Surrogate-model predictions

1. rhombohedral Ni₃C(01-12) on a MgCu2-type YNi₂(110) substrate: estimated r²SCAN+rVV10 W_sep 3.99 J/m2
2. B2 YbIn(111) on a trigonal Ti₃O(0001) substrate: estimated r²SCAN+rVV10 W_sep 2.86 J/m2